Read every value below as a machine-learned estimate of what the stated method would give, not as a calculation or measurement. Some random noise has been added.

Estimated r²SCAN+rVV10 puts the work of separation (relaxed separated slabs minus the joined interface, per unit area, with the impurity on its preferred side) for Al (001) in contact with HfC (110) across an interface containing 1.2e15 titanium atoms per square centimetre (remark: this method has passed no lab check, and failed one on pairs that react) at 4.0 J/m2.
In the estimated hybrid DFT (HSE06) description of beryllium substituting for W next to substitutional nitrogen on the S site in 1L WS₂, the binding energy (separated minus paired, all defects neutral) is 1.2 eV.
The estimated DFT (r2SCAN) segregation energy per dopant atom for the sulfur-on-Ge substitution at the plane of contact between PtAl₂ (relaxed from COD 9009032) and Ge (001) (remark: an idealized interface) is -1.88 eV.
For an overlayer of Ag (111) on Ta-terminated tungsten carbide-type TaN (10-11) with boron at an areal density of 8.9 nm^-2 at the buried interface (remark: not checked against measurements), estimated DFT (r2SCAN) gives the relaxed separation energy per unit area as 1.8 J/m2.
Turning to the Ca₅Si₃ (relaxed from COD 1525743)/Ge (111) interface with substitutional magnesium on the Ge site (remark: an idealized interface), the estimated DFT (r2SCAN) interface segregation energy (referenced to the dopant inside the semiconductor, negative if the best interface site attracts it) amounts to -0.8 eV.
The value we adopt for the estimated hybrid DFT (HSE06) binding energy (positive if they attract) (between neutral defects) of a defect pair of a Br substitutional on Si and a Fe interstitial (Br_Si–Feᵢ) in zinc-blende Si₀.₅Ge₀.₅ (F4̄3m, #216, alloy with ordered site occupancy) is 1.5 eV.
This section concerns one platinum atom in an interstitial position at the buried interface of Ni₃Ge-covered Ge (110) (remark: an idealized interface), whose segregation energy (final minus initial energy as the dopant leaves the semiconductor interior for the best interface site) in estimated DFT (r2SCAN) is -2.4 eV.
The estimated DFT (r2SCAN) segregation energy (energy change on moving the dopant from inside the semiconductor to its most stable interface site) for the S_i defect located at the SiGe (110)/V₅Si₃ boundary (remark: an idealized interface) is -2.98 eV.
Within estimated DFT (r2SCAN), the segregation energy (dopant energy at the best interface site minus that inside the semiconductor) for the Nb_i defect at the interface that Si (110) forms with ZrC (remark: an idealized interface) comes to -2.1 eV.
Checked the estimated hybrid DFT (HSE06) binding energy (positive if they attract) (between neutral defects) for the As(Zn)–Vac(O) pair in wurtzite ZnO (P6₃mc) and got about 1.2 eV.
Modelling interstitial fluorine at the Ge (001) face beneath a layer of Nb (bcc) (remark: an idealized interface) with estimated DFT (r2SCAN), one finds that the interface segregation energy (referenced to the dopant inside the semiconductor, negative if the best interface site attracts it) is about -1.1 eV.
The table lists the estimated hybrid DFT (HSE06) binding energy (positive if they attract) (between neutral defects) for a pair made of a substitutional Cd atom and a substitutional Ag atom in diamond cubic Si (Fd-3m) as about 1.1 eV.
This section concerns a vacancy of As next to P on In's site in CuAu-I ordered InGaAs2 (P-4m2, an ordered alloy), whose association energy (neutral pair from neutral constituents, positive if bound) in estimated hybrid DFT (HSE06) is about 1.7 eV.
